{"compound": "InCu4Ni5", "space_group": "P4/mmm", "method": "ML-DFT (r2SCAN)", "shear modulus [GPa]": 62}
{"compound": "CaZn5Si6As12", "space_group": "I-4", "method": "ML-r²SCANh", "static permittivity": 13.6}
{"compound": "CoAsO4", "space_group": "Imma", "system": "neutral O vacancy defect (Vac_O), at the O-rich extreme", "method": "ML-r²SCAN+U", "defect formation energy [eV]": 2.55}
{"compound": "BAs(110)/CuGaSe2(110) interface", "method": "ML-r²SCAN+rVV10", "remark": "this method failed a lab check", "work of separation [J/m²]": 0.97}
{"compound": "Ca2NiB10", "space_group": "Pbam", "system": "(130) surface", "method": "ML-DFT (r2SCAN)", "surface energy [J/m2]": 1.99}
{"compound": "amorphous Ta66Sb34 oxide", "method": "an ML model of a learned potential", "density [g/cm³]": 5.71}
{"compound": "Ti2OsAl", "space_group": "Pmma", "method": "ML-DFT (r2SCAN)", "plasma frequency [eV]": 2.77}
{"compound": "BaSrCeO4", "space_group": "R3m", "method": "ML-hybrid DFT (HSE06)", "remark": "without LO-TO splitting", "top optical phonon [cm-1]": 580}
{"compound": "I4/mcm Nb5Ge3(211) on I-42m Cu2CdSnTe4(101), fit 3", "method": "ML-r²SCAN+rVV10 with HSE06 band edges", "remark": "this method failed a lab check", "electron barrier [eV]": 0.18}
{"compound": "scheelite-structured HfGeO4(001) covered by Ta(110)", "method": "ML-r²SCAN+rVV10 with HSE06 band edges", "electron barrier [eV]": 1.85}
{"compound": "(001)-oriented SrSn2O3 surface", "space_group": "Pnma", "method": "ML-DFT (r2SCAN)", "surface energy [J/m2]": 0.29}
{"compound": "Zr2TiTe4", "space_group": "C2/m", "method": "ML-r²SCAN+rVV10", "shear modulus [GPa]": 38.0}
{"compound": "Sc0.37Hf0.37Mg0.26O0.622N0.622 glass", "method": "ML-r²SCAN+rVV10", "remark": "a learned potential made the glass", "Young's modulus [GPa]": 145}
{"compound": "Mg2ZnAl", "space_group": "Pmmm", "method": "ML-DFT (r2SCAN)", "plasma frequency [eV]": 8.75}
{"compound": "TiAl/Ga2AsSb(001)", "method": "ML-DFT (r2SCAN)", "interface energy [J/m²]": 0.47}
{"compound": "KAg2TaS4", "space_group": "Ama2", "method": "ML-r²SCAN and HSE06", "electronic permittivity": 4.28}
{"compound": "(10-10)-oriented LiCu3O2 surface", "space_group": "P-3m1", "method": "ML-r²SCAN+rVV10", "surface energy [J/m2]": 0.76}
{"compound": "K3PtO3(NH2)", "space_group": "P-1", "system": "(010)-oriented surface, from the bulk band edges", "method": "ML-hybrid DFT (HSE06)", "ionization energy [eV]": 3.64}
{"compound": "B3 SrTe", "system": "Sr-site Er (Er_Sr)", "method": "ML-hybrid DFT (HSE06)", "remark": "further charges may be stable; 4f levels left out", "transition level above valence band (+1/0) [eV]": 3.06}
{"compound": "(110)-oriented SrAuSi surface", "space_group": "P2_13", "method": "ML-DFT (r2SCAN)", "work function [eV]": 2.45}
{"compound": "Lu2V2S7", "space_group": "Fd-3m", "method": "ML-HSE06, on the structure from r²SCAN+U", "electronic permittivity": 10.9}
{"compound": "RuPO3", "space_group": "R-3", "method": "ML-r²SCAN+U, with HSE06's ε∞", "static permittivity": 7.9}
{"compound": "Al3In2CoWO12", "space_group": "R3", "system": "for T = 300 K", "method": "ML-r²SCAN+U", "isotopically pure lattice thermal conductivity [W/(m K)]": 9.1}
{"compound": "(TiO2)0.628(Ta2O5)0.163(SiO2)0.209 glass", "method": "ML-r²SCAN+rVV10", "remark": "a learned potential made the glass", "Young's modulus [GPa]": 95}